| Crystal | Space group | System | Theory | Result |
|---|---|---|---|---|
| Zn5MoAs2Rh18W2 | P4/mmm | - | ML-DFT (r2SCAN) | elastic constant (C13) 191 GPa |
| Na2MgCu2SnS5 | No. 12 | at 300 K | ML-DFT (r2SCAN) | tunnelling percent of conductivity 14.5 |